AlH8C5O2Cl3 is characterized by a room-temperature ML-estimated mean atomic volume of 13.22 Å³.
# ML-estimated static dielectric constant of Lu12O20Si: 21.0